Estimated by a model fitted to DFT

ordered Hf0.5Zr0.5O2 (space group Pc), Fe–Fe complex (Fe(Hf)–Fe(i)), an ordered alloy by ML-HSE06 (remark: shallow levels aren't counted) -> ε(2−/3−) − Ev 5.35 eV
diamond cubic Si (space group Fd-3m), interstitial Mn next to interstitial Si by ML-estimated HSE06 (remark: shallow levels aren't counted) -> ε(1+/0) − Ev 0.91 eV
ordered Si0.5Ge0.5 (space group F-43m), interstitial S diffusion, ordered zinc-blende, q=-2 by ML-estimated HSE06 -> migration barrier 1.3 eV
Ge (space group Fd-3m), interstitial Y diffusion, diamond-cubic, q=+3 by ML-estimated HSE06 -> migration barrier 1.58 eV